compound; symmetry; system; functional; remark; result
LaSc0.25Ga0.75O3/sodium antimonate, pseudomorphic on LaScO3(001); -; -; an ML model of a dielectric-dependent hybrid+SOC; this method failed a lab check; ΔEv (LaGa0.75Sc0.25O3 relative to NaSbO3) 0.43 eV
Rb3Na3Sc2In4O12; C2/m; -; ML-DFT (r2SCAN); -; rigidity modulus 56 GPa
monoclinic TlBiSnS3; P21/m; at T = 300 K; ML-r2SCAN+rVV10; -; lattice thermal conductivity κ_pure of isotopically pure material 0.82 W/mK
1L-SnSe in contact with palladium(100); -; -; ML-r2SCAN+rVV10; -; rigid work of separation 2.52 J/m2
triclinic K2Cd2Te3As8S6; P1; -; ML-r2SCAN+rVV10; -; predicted bandgap 1.45 eV
tetragonal BeCdGe2As4; I-4; interstitial protactinium atom (Pa(i)); an ML model of the study of a defect (r2SCAN, against HSE06's band edges); further charges may be stable; defect formation energy E_f (EF at midgap, most favorable chemical potentials) 4.56 eV
Sr2TiScO6; Fm-3m; -; ML-hybrid DFT (HSE06); -; predicted bandgap 0.00 eV
monoclinic Cu3In2SbSe6; C2; selenium vacancy defect (Vac(Se)), at the allowed chemical potentials that minimize its formation energy; ML-r2SCAN with HSE06 band edges; further charges may be stable; formation energy (EF = Eg/2) 1.39 eV
Cu4NiIn3Te8; P-4; In vacancy, in the growth that favours it most; ML-r2SCAN+rVV10 with HSE06 band edges; further charges may be stable; formation energy (EF = Eg/2) 1.30 eV
film of magnesium chloride (0001) [P-3m1] on CuNbO3(110) [C2/m]; -; -; ML-r2SCAN+rVV10 with HSE06 band edges; -; ΔEv (MgCl2 relative to CuNbO3) -2.29 eV
cubic Pd2Ga2O7; Fd-3m; neutral oxygen vacancy defect (Vac(O)), O-rich regime; ML-DFT (r2SCAN); -; E_form 1.99 eV
tetragonal AgCa2AlSe4; I-42m; silver on the calcium site (Ag(Ca)); ML-hybrid DFT (HSE06); further charges may be stable; transition level ε(-1/0) measured from the VBM 0.54 eV
zinc(0001)/rock salt-structured hafnium nitride (001) interface; -; -; ML-r2SCAN+rVV10; this method failed a lab check; work of separation W_sep 1.84 J/m2
Ni3Sn4 on β-Ga2O3(100); -; -; ML-DFT (r2SCAN); -; interface energy E_int 1.35 J/m2
a-Sm0.5Si0.5O1.07N0.46/4H-SiC heterojunction; -; -; ML-r2SCAN with hybrid band edges; "a learned potential made the glass; this method failed a lab check; 4f levels left out"; ΔEc (Sm0.5Si0.5O1.07N0.46 relative to 4H-SiC) 1.13 eV
PbTmF5; I-4; -; ML-hybrid DFT (HSE06); 4f levels left out; predicted bandgap 6.73 eV